compound, symmetry, functional, result
MnNi2La4, "C2/m, no. 12", ML-r²SCAN, DOS at the Fermi level 0.82 per eV per atom
Sn2In2Ba3, "P-4m2, no. 115", ML-r²SCAN, density of states at the Fermi level with spin-orbit coupling 0.364 per eV per atom
LaK2SrS4, "P2/m, no. 10", ML-r²SCAN, single-crystal elastic constant C66 21.4 GPa
V2Si3MoP15O41, P1, ML-r2SCAN+U and HSE06, maximum shear piezoelectric coefficient d 4.3 pC/N
SnMn8, "I4/mmm, no. 139", ML-r²SCAN, spin polarization of the current 8 %
La31Sr, "Pm-3m, no. 221", ML-r²SCAN, imaginary part of the dielectric constant due to interband transitions at 1.5 eV 31.5
CaIn2, I4/mmm, ML-r²SCAN, mean interband ε″ (800–2500 nm) 30.6
Pt5AuTe12, "C2/m, no. 12", ML-r2SCAN+rVV10, bandgap calculated with spin–orbit coupling (SOC) 0.00 eV